{"formula": "Co7Ir10Pd5Ru4", "sg": "R3m, #160", "xc": "ML-r²SCAN", "interband ε_2 averaged over 800–2500 nm": 90.3}